Surrogate-model predictions

## Pnnm CuSe2(101)/Fm-3m LiF(100) interface
ML-r2SCAN+rVV10 results
remark: this method failed a lab check: work of separation
work of separation: 0.24 J/m²

## Fm-3m Pt(100)/Cmce Ba2PdF6(100) interface
ML-r2SCAN+rVV10 results
remark: this method failed a lab check: work of separation
work of separation: 0.8 J/m²